Approximate values from a learned model for real and hypothetical materials.

crystal; symmetry; case; functional; heat of solution from its element [eV]
Hf; P6_3/mmc, hexagonal; Si in dilute solid solution; ML-DFT-r2SCAN; -0.59
Rh; P6_3/mmc, hexagonal; Ba in dilute solid solution; ML-DFT-r2SCAN; 3.95